Crystal	Space group	Case	Functional	Ionization energy [eV]
As2F7	P21/m, no. 11	(012) facet, from the bulk band edges	ML-r²SCAN+rVV10	8.8